Estimates, from a fitted model

Columns: ML-estimated compressional wave velocity [km s⁻¹]; ML-estimated mean atomic volume [Å³]; ML-estimated highest zone-centre phonon frequency [cm-1]; ML-estimated volume modulus [GPa]; ML-estimated linear thermal expansion coefficient [×10⁻⁶ K⁻¹]
Sn<sub>0.81</sub>O<sub>0.19</sub>, 3.4 24.2 257 53 16.6
Ni<sub>4</sub>Sb<sub>9.13</sub>Sn<sub>2.87</sub>, 4.2 22.7 220 80 13.3
Sr4Sc6S13, 5.9 22.1 371 72 12.1
Zr<sub>3</sub>Ti (space group Pnma), 4.8 22.0 196 90 7.2
Na3GaSe3 (space group P21/c), 3.2 25.5 274 24 24.5
Ho<sub>9.62</sub>RuIn<sub>3.38</sub>, 3.6 26.9 179 60 12.3
Mo<sub>2</sub>Ta, 5.3 16.57 304 260 5.3
Ba<sub>0.92</sub>Ni<sub>4</sub>Bi<sub>4.9</sub>Si<sub>7.1</sub>, 4.2 20.3 433 90 12.5
Ba<sub>0.92</sub>Ni<sub>4</sub>Sb<sub>2.46</sub>Sn<sub>9.54</sub>, 4.1 22.6 215 80 14.3
ZrAgCl<sub>5</sub>, 2.8 26.2 342 16 23.0
Ti<sub>2</sub>AuC, 5.4 13.73 654 180 9.1
Ba<sub>3</sub>Cr<sub>2</sub>Ge<sub>3</sub>O<sub>12</sub>, 5.3 14.64 831 100 8.9
GaSiTe3, 3.0 29.6 504 33 13.6
InAs<sub>0.17</sub>N<sub>0.83</sub>, 5.2 17.19 548 110 4.6
Zr<sub>3</sub>In<sub>2</sub>Ag<sub>8</sub>Se<sub>6</sub>S<sub>7</sub>, 3.5 22.5 348 52 11.5
Y<sub>3</sub>Al<sub>5</sub>O<sub>11.6</sub>Se<sub>0.4</sub> (space group Ia-3d), 8 11.09 865 180 7.0